formula  theory  Schottky barrier to the conduction band [eV]
Mg(0001) in contact with NaTaO3(120) (orthorhombic perovskite structure)  ML-r2SCAN+rVV10 with HSE06 band edges  -0.29